Estimated by a model fitted to DFT

## tetragonal Ta2Se (001) covered by tetragonal TiSb2 (101)
ML-r2SCAN+rVV10 results
ideal work of separation (W_sep): 0.53 J m⁻²

## rhombohedral CdCN2 (11-20) covered by body-centered cubic V (100)
ML-r2SCAN+rVV10 results
remark: this method failed a lab check: work of separation
ideal work of separation (W_sep): 2.37 J m⁻²

## hexagonal ScB2 (0001) covered by cubic YH2 (111)
ML-r2SCAN+rVV10 results
ideal work of separation (W_sep): 3.41 J m⁻²

## cubic TiCoSb (110) covered by body-centered cubic Li (110)
ML-r2SCAN+rVV10 results
remark: this method failed a lab check: work of separation
ideal work of separation (W_sep): 1.88 J m⁻²

## orthorhombic Gd3NbO7 (010) covered by orthorhombic MoO3 (100)
ML-r2SCAN+rVV10 results
ideal work of separation (W_sep): 1.4 J m⁻²

## cubic SrF2 (111) covered by B35 CoSn (10-10)
ML-r2SCAN+rVV10 results
remark: this method failed a lab check: work of separation
ideal work of separation (W_sep): 0.52 J m⁻²

## Mo(110) on SrHfO3(001) (orthorhombic perovskite structure)
ML-r2SCAN+rVV10 results
remark: this method failed a lab check: a work of adhesion's change between two substrates
separation work: 1.94 J m⁻²

## monoclinic Ga4GeO8 (20-1) covered by fluorite-type PtIn2 (111)
ML-r2SCAN+rVV10 results
remark: this method failed a lab check: work of separation
ideal work of separation (W_sep): 0.7 J m⁻²

## Fe (110)–Zr-terminated Zr2SnC (0001) (211 MAX structure) interface
ML-r2SCAN+rVV10 results
remark: this method has passed no lab check, and failed one on pairs that react
separation work: 4.4 J m⁻²

## Cmcm VB(001) on Fm-3m Pd(110)
ML-r2SCAN+rVV10 results
ideal work of separation (W_sep): 5.3 J m⁻²

## cubic ScSb (100) covered by cubic VN (100)
ML-r2SCAN+rVV10 results
ideal work of separation (W_sep): 1.2 J m⁻²

## orthorhombic Pd3Te2 (021) covered by orthorhombic ZrPtGe (101)
ML-r2SCAN+rVV10 results
ideal work of separation (W_sep): 2.8 J m⁻²